Estimated by a model fitted to DFT

crystal  functional  remark  work of separation [J/m^2]
Ti₅Te₄(100) on a KI(100) substrate  ML-r2SCAN+rVV10  this method failed a lab check: work of separation  0.2
Ta₂N(112̄1̄) on a Na(100) substrate  ML-r2SCAN+rVV10  -  1.1
Ti₃Se₄(101̄0) on an InGaAs₂(100) [zincblende (110)] substrate  ML-r2SCAN+rVV10  this method failed a lab check: work of separation  1
LuPd(100) on a Ca(111) substrate  ML-r2SCAN+rVV10  -  2.4
TaB₂(101̄2) on a ScSi(010) substrate  ML-r2SCAN+rVV10  -  2.6
Nb₅N₆(101̄0) on a Nb₃Pt(100) substrate  ML-r2SCAN+rVV10  -  4.8
Ir(111) in contact with LaScO₃(010)  ML-r2SCAN+rVV10  this method failed a lab check: a work of adhesion's change between two substrates  1.5
IrO₂(110) on a Hf(0001) substrate  ML-r2SCAN+rVV10  -  6
B₆O(0001) on a TiO₂(101) (P4₂/mnm) substrate  ML-r2SCAN+rVV10  -  3.2
ScNiBi(110) on a BaMg₂P₂(0001) substrate  ML-r2SCAN+rVV10  -  1.1
Pnma BaSi2O5(100) on P21/c Ba2Bi2O5(100)  ML-r2SCAN+rVV10  -  0.5
Cd(0001) in contact with NiSi(011)  ML-r2SCAN+rVV10  this method has passed no lab check, and failed one on pairs that react  1.6